Estimated by a model fitted to DFT

## monoclinic HfO2 [P21/c], nearest-neighbor pair of N in place of one O atom and Mn replacing a Hf atom
ML-estimated HSE06 results
remark: shallow levels aren't counted
transition level above valence band (-2/-3): 3.43 eV

## α-quartz SiO2 [P3221], extra, interstitial Na atom beside an extra, interstitial F atom
ML-predicted HSE06 results
remark: shallow levels aren't counted
transition level for +1/0 relative to the VBM: 0.89 eV

## monoclinic ZrO2, Ge on Zr's site next to Mo on Zr's site
ML-HSE06 results
remark: shallow levels aren't counted
thermodynamic +3/+2 level above the valence band: 0.15 eV

## wurtzite AlN, single H interstitial directly beside the Na_Al substitutional defect
surrogate HSE06 results
remark: shallow levels aren't counted
transition level above valence band (+1/0): 0.68 eV